Neural-network predictions for materials that may not exist (not calculations):

formula, symmetry, theory, efficiency of an ideal solar cell 0.5 μm thick by direct absorption [%]
trigonal silver palladium sulfide (AgPd2S3), P-3m1, ML-r2SCAN shifted to the HSE06 gap, 18.5
orthorhombic sodium uranium oxide (NaU2O6), Imma, ML-r2SCAN+U shifted to the HSE06 gap, 2.2
monoclinic CoAgBiSbO6, P2_1/c, ML-r2SCAN shifted to the HSE06 gap, 11.3
C17H13NbO2, P21, ML-r2SCAN+rVV10 shifted to the HSE06 gap, 2.1
orthorhombic Ba4AlON3, Pbca, ML-r2SCAN shifted to the HSE06 gap, 11.9
trigonal GeFe4O7, P3, ML-r2SCAN shifted to the HSE06 gap, 20.5
orthorhombic lithium lanthanum tin sulfide (Li3LaSn2S6), Pmn2_1, ML-r2SCAN shifted to the HSE06 gap, 10.7
tetragonal calcium silver lutetium fluoride (CaAgLuF6), P4_2nm, ML-r2SCAN shifted to the HSE06 gap, 0.0
tetragonal cesium potassium zinc oxide (CsKZnO2), I4mm, ML-r2SCAN shifted to the HSE06 gap, 0.1
rhombohedral lead magnesium molybdenum oxide (PbMg3Mo6O16), R-3m, ML-r2SCAN shifted to the HSE06 gap, 18.7
ScHfV2O6, P1, ML-r2SCAN+U shifted to the HSE06 gap, 24.0
Rb2Bi4S7, P-1, ML-r2SCAN+rVV10 shifted to the HSE06 gap, 14.0
triclinic NaLi14Te28Mo21Au, P-1, ML-r2SCAN shifted to the HSE06 gap + SOC, 18.2
orthorhombic silver cerium manganese sulfide (AgCeMnS3), Cmcm, ML-r2SCAN+rVV10 shifted to the HSE06 gap, 8.0
monoclinic VC10O6N3H8, C2, ML-r2SCAN+rVV10 shifted to the HSE06 gap, 0.1
rhombohedral potassium lithium iron fluoride (K2LiFe3F12), R-3m, ML-r2SCAN+U shifted to the HSE06 gap, 0.0
trigonal copper platinum fluoride (CuPtF6), P-31c, ML-r2SCAN shifted to the HSE06 gap, 2.4
tetragonal K3Mg2S2Cl6, I4_1/amd, ML-r2SCAN+rVV10 shifted to the HSE06 gap, 2.0
monoclinic Rb2P3Te6, P2_1/c, ML-r2SCAN+rVV10 shifted to the HSE06 gap, 25.3
triclinic C15H15BiO5, P-1, ML-r2SCAN+rVV10 shifted to the HSE06 gap, 0.0
Fr2MnBr2Cl2, I4/mmm, ML-r2SCAN+rVV10 shifted to the HSE06 gap, 0.0
P6S11, P-1, ML-r2SCAN+U shifted to the HSE06 gap, 2.8
C18H20N4O4, R-3c, ML-r2SCAN+rVV10 shifted to the HSE06 gap, 0.6
monoclinic K2BaYSe3Br, P2_1/m, ML-r2SCAN+rVV10 shifted to the HSE06 gap, 1.7
monoclinic K2Rb4Li3In3P6, P2_1, ML-r2SCAN+rVV10 shifted to the HSE06 gap, 23.8
RbLaPtO3, C2/m, ML-r2SCAN shifted to the HSE06 gap, 2.6
orthorhombic Rb6CaNp3Ni6S13, Pnma, ML-r2SCAN shifted to the HSE06 gap, 27.2
orthorhombic Y5Al2B2N9, Fmm2, ML-r2SCAN shifted to the HSE06 gap, 7.3
Rb6Tl3GeF16, P63mc, ML-r2SCAN shifted to the HSE06 gap, 8.5
tetragonal Cs6Ra2CaTa6O21, I4/mmm, ML-r2SCAN shifted to the HSE06 gap, 0.2
tetragonal magnesium chromium sulfide (MgCr5S8), I-4m2, ML-r2SCAN shifted to the HSE06 gap, 20.6
monoclinic Y3MgZn2P3O3, C2/c, ML-r2SCAN shifted to the HSE06 gap, 11.1